Approximate values: calculated results with some random noise added.

Approximate r2SCAN puts the metastable (2-/3-) level relative to the valence band maximum for the Mg<sub>Si</sub>–Cu<sub>i</sub> center in low quartz (silica) (remark: the host may rearrange around Mg_Si–Cu_i(-3); Mg_Si–Cu_i(-3) may not be converged; Mg_Si–Cu_i can rearrange into a lower defect) at 6.22 eV.
Q: What is the approximate r2SCAN metastable (2-/3-) level relative to the valence band maximum for the Si<sub>Hf</sub>–Y<sub>Hf</sub> center in hafnium oxide (Pca2<sub>1</sub>)? A: about 4.5 eV.
For P on Si's site next to interstitial H in β-Si3N4 (P63/m) (remark: some electrons of P_Si–H_i(-4) may be the host's own; P_Si–H_i(-4) may not be converged), approximate HSE06 gives the metastable (3-/4-) level relative to the valence band maximum as 4.97 eV.
Estimated metastable (4+/3+) level relative to the valence band maximum for the Hf<sub>Al</sub>–N<sub>O</sub> center in sapphire (alumina) (remark: Hf_Al–N_O(+4) may not be converged) (approximate PBE0): 0.8 eV.
The approximate r2SCAN data give the metastable (2+/+) level relative to the valence band maximum for the C<sub>O</sub>–F<sub>O</sub> center in bixbyite indium oxide (Ia-3) as 1.8 eV.
Approximate HSE06 | the C<sub>N</sub>–Mg<sub>Ga</sub> center in alpha-gallium nitride | metastable (2+/+) level relative to the valence band maximum | 1.00 eV
Approximate r2SCAN | the Cu<sub>i</sub> defect in monoclinic hafnium oxide | metastable (0/-) level relative to the valence band maximum | about 3.95 eV
The entry for the V<sub>Zr</sub>–H<sub>i</sub> center in HZO (Pc, ordered alloy structure) records the approximate HSE06 metastable (2-/3-) level relative to the valence band maximum as about 1.41 eV.
